Sr2InBi5 in I4/mmm was studied in ML-r2SCAN+rVV10, where its estimated band gap equals 0.00 eV. Li7O6Ta in R3, No. 146 was studied in ML-DFT-r2SCAN, where its bulk modulus equals 101 GPa. Within ML-r2SCAN+D3, amorphous silicon-antimony-tellurium-selenium (6 at.% Si, 19 at.% Sb, 14 at.% Te and 61 at.% Se) (remark: a learned potential made the glass) is found to have a formation energy of -0.12 eV/atom. amorphous Sb80Ta11La9 oxide was studied in ML-DFT-r2SCAN (remark: a learned potential made the glass), where its formation energy equals -2.03 eV/atom.